Surrogate-model predictions for possibly hypothetical materials (not calculations)

With ML-DFT (r2SCAN), we obtain for amorphous Sn61Co23Al16 oxide (remark: a learned potential made the glass) a static dielectric constant ε_0 of 13.7. Calculations on a-Pb₀.₅Bi₀.₃Nb₀.₁₂W₀.₀₈O₁.₄₉ with ML-DFT (r2SCAN) (remark: a learned potential made the glass) yield a static dielectric constant ε_0 of 22.3. Calculations on amorphous zirconium hafnium aluminum oxynitride (Hf/(Zr+Hf+Al) = 0.32, Al/(Zr+Hf+Al) = 0.15, N/(N+O) = 0.16) with ML-DFT (r2SCAN) (remark: a learned potential made the glass) yield a static dielectric constant ε_0 of 22.1. With ML-DFT (r2SCAN), we obtain for amorphous Mg70Ti20La10 oxide (remark: a learned potential made the glass) a static dielectric constant ε_0 of 15.3. With ML-DFT (r2SCAN), we obtain for amorphous In26Ge71S3 (remark: a learned potential made the glass) a static dielectric constant ε_0 of 25.9. With ML-DFT (r2SCAN), we obtain for a-Ti₀.₄₉Ba₀.₃₉Ca₀.₁₂O₁.₄₉ (remark: a learned potential made the glass) a static dielectric constant ε_0 of 16.0. With ML-DFT (r2SCAN), we obtain for a-Al₀.₈₇W₀.₁₃O₁.₆₉ (remark: a learned potential made the glass) a static dielectric constant ε_0 of 9.0. Calculations on a-Y₀.₅₈Zr₀.₂₄Nb₀.₁₈O₁.₈ with ML-DFT (r2SCAN) (remark: a learned potential made the glass) yield a static dielectric constant ε_0 of 21.5. With ML-DFT (r2SCAN), we obtain for a-Ge₀.₀₉Sb₀.₂₃Te₀.₁₄Se₀.₅₄ (remark: a learned potential made the glass) a static dielectric constant ε_0 of 20.7. Calculations on a-Ba₀.₆₉Ta₀.₃₁O₁.₄₇ with ML-DFT (r2SCAN) (remark: a learned potential made the glass) yield a static dielectric constant ε_0 of 15.0. With ML-DFT (r2SCAN), we obtain for amorphous silicon boron magnesium oxynitride (B/(Si+B+Mg) = 0.36, Mg/(Si+B+Mg) = 0.11, N/(N+O) = 0.5) (remark: a learned potential made the glass) a static dielectric constant ε_0 of 6.11. With ML-DFT (r2SCAN), we obtain for a-Bi₀.₅₂Ta₀.₂₆In₀.₂₂O₁.₇₆ (remark: a learned potential made the glass) a static dielectric constant ε_0 of 24.2. Calculations on a-Ta₀.₈₈Lu₀.₀₇Nb₀.₀₅O₂.₄₃ with ML-DFT (r2SCAN) (remark: a learned potential made the glass) yield a static dielectric constant ε_0 of 18.6. With ML-DFT (r2SCAN), we obtain for amorphous P60Zn16Ga14Sn10 oxide (remark: a learned potential made the glass) a static dielectric constant ε_0 of 6.60. With ML-DFT (r2SCAN), we obtain for amorphous lutetium oxynitride (N/(N+O) = 0.22) (remark: a learned potential made the glass) a static dielectric constant ε_0 of 17.2. With ML-DFT (r2SCAN), we obtain for amorphous Si73Al27 oxynitride with 78% N (remark: a learned potential made the glass) a static dielectric constant ε_0 of 8.6.